These calculated values have been blurred a little, so none is exact.

The approximate HSE06 functional places the (+1/+2) level's depth below the conduction band minimum for an oxygen–oxygen defect pair (O_N–O_N) in h-boron nitride at 2.3 eV.
This section concerns Ti on Hf's site next to Zr on Hf's site in HfO2 (Pca21), whose (+1/+2) level's depth below the conduction band minimum in approximate HSE06 is 5.66 eV.
Applied to a vacancy–niobium defect pair (V_O–Nb_Zr) in baddeleyite (zirconia), approximate HSE06 gives the (−2/−1) level's depth below the conduction band minimum as about 0.6 eV.
Here the (+1/+2) level's depth below the conduction band minimum for a nitrogen–nitrogen defect pair (N_i–N_C) in 4H-silicon carbide (P63mc) is given by approximate HSE06 as about 3.04 eV.
Here the (0/+1) level's depth below the conduction band minimum for a titanium–phosphorus defect pair (Ti_Hf–P_Si) in zircon-type hafnium silicate is given by approximate HSE06 as 3.4 eV.
For a carbon–carbon defect pair (C_N–C_N) in c-boron nitride, approximate HSE06 gives the (−2/−1) level's depth below the conduction band minimum as 3.1 eV.
Q: What is the approximate HSE06 (+1/+2) level's depth below the conduction band minimum for magnesium incorporated on the hafnium sublattice (Mg_Hf) in monoclinic hafnium oxide (P21/c) (remark: the host may rearrange around Mg_Hf(+2); the host may rearrange around Mg_Hf(+1))? A: about 5.5 eV.
Note on a silicon–gallium defect pair (Si_C–Ga_Si) in 4H-silicon carbide (P63mc) (remark: Ga_Si–Si_C(+5) can rearrange into a lower defect; Ga_Si–Si_C(+5) may not be converged; Ga_Si–Si_C(+1) can rearrange into a lower defect; Ga_Si–Si_C can rearrange into a lower defect): (+1/+5) level's depth below the conduction band minimum with approximate HSE06 is about 3.2 eV.
Turning to an oxygen–arsenic defect pair (O_i–As_Si) in low quartz (silica) (remark: the host may rearrange around As_Si–O_i(-3); As_Si–O_i(-3) may not be converged), the approximate HSE06 (−3/−1) level's depth below the conduction band minimum amounts to 0.9 eV.
When a zirconium–zinc defect pair (Zr_Ga–Zn_Ga) in beta-gallium oxide (C2/m) is treated with approximate HSE06, the (0/+1) level's depth below the conduction band minimum is 3.20 eV.
For a nitrogen–lanthanum defect pair (N_O–La_Hf) in orthorhombic hafnium oxide (HfO2) (Pca21) (remark: La_Hf–N_O(+4) has rearranged away from the named sites; La_Hf–N_O(+4) may not be converged), approximate HSE06 gives the (+2/+4) level's depth below the conduction band minimum as 5.12 eV.
